Estimates from a network trained on simulations for materials that may not exist (not calculations)

We ran an ML model of the study of adsorption in HSE06 (starting from r²SCAN's structures) on ordered Hg0.25Cd0.75S(100) (P-43m, #215) and found that its H adsorption energy (HSE06) is 0.74 eV.